## C15H12Ag2F4O6S (P-1, no. 2)
ML-r²SCAN + spin-orbit coupling results
conduction-band spin-splitting coefficient α: 0.000 eV Å

## Sr8Mg2Al2Sn16Ir (P-3m1, no. 164)
ML-r²SCAN results
volume-normalised absorption cross-section of a small spherical particle in water over 400–700 nm: 15 μm²/μm³

## Mo2BaMnO6 (P2_1/c, no. 14)
ML-r²SCAN+U results
zero-point energy (ZPE): 60 meV atom⁻¹

## MgMn2BeMo4N8 (P-1, no. 2)
ML-r²SCAN results
bulk modulus B: 249 GPa